Approximate values from a learned model for materials that may not exist (not calculations)

ML-r2SCAN+rVV10 run on C22H15Cl2O6V in P1, No. 1 finished: hole effective mass m_h* = 14.6 mₑ
ML-DFT (r2SCAN) run on Tl2WO4 in Fddd finished: hole effective mass m_h* = 1.51 mₑ
ML-r2SCAN+rVV10 run on ordered BaI1.5Br0.5 in C2/m, No. 12 finished: hole effective mass m_h* = 2.29 mₑ
ML-r2SCAN+rVV10 run on RbLaNa2Cl6 in Cm, No. 8 finished: hole effective mass m_h* = 6.4 mₑ